Surrogate-model predictions

formula & method & remark & interfacial work of separation [J/m²] \\
\hline
PtAl (100) (P2$_{1}$3)/MoGe$_{2}$ (101) (Pnma) & surrogate r2SCAN+rVV10 & - & 2.66 \\
R32 Ni3S2(01-12) on I-42d CaGeN2(001) & surrogate r2SCAN+rVV10 & this method failed a lab check: work of separation & 2.14 \\
P63/mmc PtSb(10-11) on P4/mmm TiAl(110) & surrogate r2SCAN+rVV10 & - & 3.21 \\
Hf$_{5}$Si$_{3}$ (10$\bar{1}$0) (P6$_{3}$/mcm)/La$_{2}$Zr$_{2}$O$_{7}$ (110) (Fd$\bar{3}$m) & surrogate r2SCAN+rVV10 & this method failed a lab check: work of separation & 1.48 \\
Ag (100) (Fm$\bar{3}$m)/SrCuAs (0001) (P6$_{3}$/mmc) & surrogate r2SCAN+rVV10 & this method failed a lab check: work of separation & 0.9 \\
CoGe (110) (C2/m)/NiAl (110) (Pm$\bar{3}$m) & surrogate r2SCAN+rVV10 & - & 3.28 \\
ScPt$_{3}$ (100) (Pm$\bar{3}$m)/PtP$_{2}$ (100) (Pa$\bar{3}$) & surrogate r2SCAN+rVV10 & this method failed a lab check: work of separation & 3.76 \\
P63/mmc Tl(0001) on P63/mmc C(0001) & surrogate r2SCAN+rVV10 & - & 0.42 \\
CuAlO$_{2}$ (01$\bar{1}$2) (R$\bar{3}$m)/LiH (100) (Fm$\bar{3}$m) & surrogate r2SCAN+rVV10 & - & 0.94 \\
Fe$_{2}$B (101) (I4/mcm)/Re (0001) (P6$_{3}$/mmc) & surrogate r2SCAN+rVV10 & - & 4.5 \\
VIr$_{3}$ (100) (Pm$\bar{3}$m)/SrZrO$_{3}$ (100) (Pm$\bar{3}$m) & surrogate r2SCAN+rVV10 & this method failed a lab check: work of separation & 2.2 \\
C (0001) (P6$_{3}$/mmc)/La$_{2}$O$_{2}$Te (103) (I4/mmm) & surrogate r2SCAN+rVV10 & this method failed a lab check: work of separation & 0.32 \\
I4/mmm WSi2(101) on R-3m HgIn(10-14) & surrogate r2SCAN+rVV10 & - & 1.68 \\
NiB (010) (Cmcm)/HoRh (100) (Pm$\bar{3}$m) & surrogate r2SCAN+rVV10 & - & 3.81 \\
P-6m2 NbN(10-10) on Pmmn RuB2(001) & surrogate r2SCAN+rVV10 & - & 2.71 \\
Mo$_{3}$Ga (100) (Pm$\bar{3}$n)/Au (111) (Fm$\bar{3}$m) & surrogate r2SCAN+rVV10 & - & 3.08 \\
LiCl (100) (Fm$\bar{3}$m)/SrSnO$_{3}$ (010) (Pnma) & surrogate r2SCAN+rVV10 & - & 0.75 \\
SnO$_{2}$ (100) (P4$_{2}$/mnm)/BeTe (110) (F$\bar{4}$3m) & surrogate r2SCAN+rVV10 & - & 1.06 \\
Sc$_{3}$InN (110) (Pm$\bar{3}$m)/V$_{6}$C$_{5}$ (0001) (P3$_{1}$12) & surrogate r2SCAN+rVV10 & - & 3.18 \\
MnIr (110) (P4/mmm)/Ba$_{3}$SiO$_{5}$ (110) (I4/mcm) & surrogate r2SCAN+rVV10 & this method failed a lab check: work of separation & 1.54 \\
Pa (101) (I4/mmm)/CsAgO (101) (I4/m) & surrogate r2SCAN+rVV10 & this method failed a lab check: work of separation & 2.84 \\
W (100) (Im$\bar{3}$m)/Ta$_{2}$C (0001) (P$\bar{3}$m1) & surrogate r2SCAN+rVV10 & - & 5.73 \\
Fd-3m YRh2(111) on Pm-3m TiIr3(111) & surrogate r2SCAN+rVV10 & - & 4.13 \\
Nb$_{6}$C$_{5}$ (11$\bar{1}$) (C2/m)/BaGeO$_{3}$ (001) (P2$_{1}$2$_{1}$2$_{1}$) & surrogate r2SCAN+rVV10 & this method failed a lab check: work of separation & 1.31 \\
MgCu$_{2}$ (110) (Fd$\bar{3}$m)/Ag$_{2}$O (100) (Pn$\bar{3}$m) & surrogate r2SCAN+rVV10 & this method failed a lab check: work of separation & 3.34 \\
baddeleyite-structured HfO$_{2}$ (111) with a Sc (0001) overlayer & surrogate r2SCAN+rVV10 & this method failed a lab check: a work of adhesion's change between two substrates & 2.08 \\
CuSe$_{2}$ (010) (Pnnm)/HfB$_{12}$ (110) (Fm$\bar{3}$m) & surrogate r2SCAN+rVV10 & - & 2.37 \\
P21/m Pt6Si5(001) on Fm-3m Li2Se(111) & surrogate r2SCAN+rVV10 & this method failed a lab check: work of separation & 0.84 \\
Pd$_{4}$S (110) (P$\bar{4}$2$_{1}$c)/NbO (100) (Pm$\bar{3}$m) & surrogate r2SCAN+rVV10 & - & 3.85 \\
Nb$_{3}$Sn (100) (Pm$\bar{3}$n)/AlP (100) (F$\bar{4}$3m) & surrogate r2SCAN+rVV10 & this method failed a lab check: work of separation & 3.2 \\
Co$_{2}$Al$_{9}$ (001) (P2$_{1}$/c)/Nb (110) (Im$\bar{3}$m) & surrogate r2SCAN+rVV10 & - & 3.94 \\
CoPt (001) (P4/mmm)/Ta$_{2}$B (211) (I4/mcm) & surrogate r2SCAN+rVV10 & - & 5.62 \\